an ML model of the study of a defect (r²SCAN, against HSE06's band edges) gives Cr_Al in cubic aluminium nitride [F-43m] (remark: further charges may be stable) a defect's formation energy in mid-gap, under the growth that favours it of 1.34 eV.
ML-r²SCAN+U predicts that triclinic Mo7P6O24 (0 0 1) [P-1] (from the bulk band edges) has an ionization energy of 5.47 eV.
ML-r²SCAN gives tetragonal AlSnNi2Co2Mn2 (1 1 2) [P-4m2] an adsorption energy of C by r2SCAN of 1.86 eV.
ML-r²SCAN with HSE06 band edges predicts that a Sc3FeC4/c-BN(001) Schottky contact (remark: this method failed a lab check) has an electron barrier of 3.18 eV.
ML-r²SCAN predicts that Sr6Y2MgAg9Ge [P3m1] has a shear modulus of 16.2 GPa.
ML-r²SCAN predicts that La dissolved in Mo at 600 K has a free energy of segregation to grain boundaries of -2.16 eV.
ML-r²SCAN+rVV10 gives cubic PdCo5S8 (1 0 0) [F-43m] a work function of 5.45 eV.
ML-r²SCAN+rVV10 gives amorphous As22Ge8S44Se26 (remark: a learned potential made the glass) a Young's modulus of 13.2 GPa.
ML-r²SCAN predicts that a-Si–N–O (42 at.% Si, 51 at.% N and 7 at.% O, density 3.077 g/cm³) (remark: a learned potential made the glass) has a static dielectric constant of 8.5.
ML-r²SCAN+rVV10 with HSE06 band edges predicts that a film of Mo(110) [Im-3m] on Zr3GeO8(103) [I-42m] (remark: this method failed a lab check) has an electron barrier of 1.66 eV.
ML-r²SCAN+rVV10 predicts that Gd2Fe [I4/mmm] has a shear modulus of 24.8 GPa.
ML-r²SCAN gives monoclinic NbHfONS2 (1 0 -1) [P21] a surface energy of 0.83 J/m2.